# ML estimates for materials that may not exist

| formula | symmetry | theory | remark | result |
|---|---|---|---|---|
| CsB₈(110) | Cmmm | an ML model of the study of adsorption in HSE06 (starting from r2SCAN's structures) | - | H₂O adsorption energy (HSE06) -0.90 eV |
| Cd0.8125Mg0.1875Se0.375Te0.625/Zn0.1875Mg0.8125Te on CdTe(001) | - | ML-HSE06+SOC | this method failed a lab check | electron barrier from Cd₀.₈₁₂₅Mg₀.₁₈₇₅Se₀.₃₇₅Te₀.₆₂₅ into Zn₀.₁₈₇₅Mg₀.₈₁₂₅Te 1.01 eV |
| W(100) (Im3̄m)/ErSb(100) (Fm3̄m) stack | - | ML-r2SCAN+rVV10 | this method failed a lab check | work of separation W_sep 3.06 J/m² |
| WMo₂N₃ | P3̄1m | ML-r²SCAN | - | plasma frequency 4.70 eV |